These calculated values have been blurred a little, so none is exact

quartz (SiO2) (P3221), C_Si-Mg_Si pair by approximate HSE06 (remark: C_Si–Mg_Si can rearrange into a lower defect) -> binding energy for C_Si(0) + Mg_Si(-2) → C_Si–Mg_Si(-2) 1.07 eV
wurtzite AlN (P63mc), C_N-V_Al pair by approximate HSE06 (remark: C_N–v_Al(+4) can rearrange into a lower defect; C_N–v_Al(+4) may not be converged; C_N–v_Al can rearrange into a lower defect; v_Al can rearrange into a lower defect) -> defect-pair binding energy for C_N(+3) + v_Al(+1) → C_N–v_Al(+4) 7 eV
c-In2O3, Ga on In's site next to interstitial F by approximate HSE06 (remark: Ga_In–F_i(+1) can rearrange into a lower defect; Ga_In–F_i(+1) is lower with its parts further apart; Ga_In–F_i can rearrange into a lower defect; F_i(+1) can rearrange into a lower defect; F_i can rearrange into a lower defect) -> binding energy (positive if they attract) (Ga_In(0) + F_i(+1) → Ga_In–F_i(+1)) 0.48 eV
θ-Al2O3, Mg on the Al sublattice and the Ga_Al substitutional defect on neighbouring sites by approximate HSE06 -> binding energy of the -1 complex -0.12 eV
4H-SiC (P63mc), extra, interstitial F atom beside Mg at a Si site by approximate HSE06 -> binding energy (positive if they attract) (between neutral defects) 3.41 eV
wurtzite GaN, nearest-neighbor pair of F at a N site and a C_N substitution by approximate HSE06 -> binding energy at E_F = mid-gap 0.87 eV
diamond-cubic Ge (Fd-3m), empty Ge lattice site with substitutional Sb on the Ge site as its nearest neighbour by approximate HSE06 -> binding energy at E_F = the valence band's top 0.85 eV
InGaZnO4 (P2/m), Al on the Ga site next to a vacancy on the In site, an ordered alloy by approximate HSE06 (remark: the host may rearrange around Al_Ga–v_In(0); Al_Ga–v_In can rearrange into a lower defect; the host may rearrange around v_In(0)) -> binding energy in the neutral charge state -0.04 eV